Approximate values from a learned model for known or invented materials (not calculations)

[ML-r2SCAN with HSE06 band edges] tristrontium phosphate (Sr3(PO4)2) [R-3m], chlorine substitutional on oxygen (Cl_O), in the growth that favours it most (remark: further charges may be stable): defect formation energy at mid-gap = 2.87 eV